Learned estimates of DFT results (not simulated directly)

Calculations on Co1 Fe2 Ge1 O6 in P21/c, monoclinic with ML-r²SCAN+U yield an elastic constant C12 of 156 GPa.
Calculations on Na2 O2 Pd1 in Immm, orthorhombic with ML-r²SCAN yield an elastic constant C12 of 45 GPa.
Calculations on Hg1 Nb2 O8 Zr1 in P2, monoclinic with ML-r²SCAN yield an elastic constant C12 of 109 GPa.
Calculations on Ag2 Sc4 Ti1 Zn1 in R-3m, rhombohedral with ML-r²SCAN yield an elastic constant C12 of 59 GPa.
With ML-r²SCAN+U, we obtain for Fe1 Ga1 La2 Te6 in P21/c, monoclinic an elastic constant C12 of 34 GPa.
Calculations on Nb1 O6 Ru1 Sr1 in P312, trigonal with ML-r²SCAN and HSE06 yield an elastic constant C12 of 117 GPa.
With ML-r²SCAN, we obtain for Mn1 Pd6 W1 in P4/mmm, tetragonal an elastic constant C12 of 156 GPa.
With ML-r²SCAN+rVV10, we obtain for Ag2 Al1 Mn1 Se4 in I-4, tetragonal an elastic constant C12 of 57 GPa.
With ML-r²SCAN+rVV10, we obtain for Bi2 Pb5 S8 in C2/m, monoclinic an elastic constant C12 of 28 GPa.
With ML-r²SCAN+rVV10, we obtain for Ge1 Hf1 Te4 in C2, monoclinic an elastic constant C12 of 12 GPa.
With ML-r²SCAN, we obtain for Ag3Mn3B8 in Pmm2 an elastic constant C12 of 93 GPa.
Calculations on Pr2NiO4 in P42/ncm with ML-r²SCAN+U yield an elastic constant C12 of 128 GPa.
Calculations on C4 Mg3 in P4/mnc, tetragonal with ML-r²SCAN yield an elastic constant C12 of 78 GPa.
With ML-r²SCAN, we obtain for Ac2 Ba1 In2 S7 in Pbam, orthorhombic an elastic constant C12 of 38 GPa.
Calculations on Au8 Ca3 Sc3 Zn4 in P3m1, trigonal with ML-r²SCAN yield an elastic constant C12 of 78 GPa.
With ML-r²SCAN+rVV10, we obtain for NaBaAlS3 in Pnma an elastic constant C12 of 25 GPa.